Estimates for ideal, clean interfaces

1. rhombohedral KLaO2 (0001)/orthorhombic BaNb2O6 (001) interface: ML-predicted r2SCAN+rVV10 separation work 1.11 J/m2
2. NiAl (110)/Ti-ended PbTiO3 (100): ML-predicted r2SCAN+rVV10 (remark: this method failed a lab check: a work of adhesion's change between two substrates) ideal work of separation (W_sep) 1.61 J/m2
3. cubic LaB6 (111)/tetragonal Ta2Ni (211) interface: ML-predicted r2SCAN+rVV10 separation work 3.6 J/m2
4. cubic Yb (111)/tetragonal TiH2 (101) interface: ML-predicted r2SCAN+rVV10 separation work 1.57 J/m2